Properties predicted by machine learning for possibly hypothetical materials (not calculations)

Calculations on SrCuSbTeS2 in #11 (300 K) with ML-r2SCAN yield an ω at 50% κph accumulation of 31.9 cm⁻¹.
Calculations on Rb6Te2SeCl12 in #123 (300 K) with ML-r2SCAN yield a median mean free path Λ of thermal energy carriers of 6.4 nm.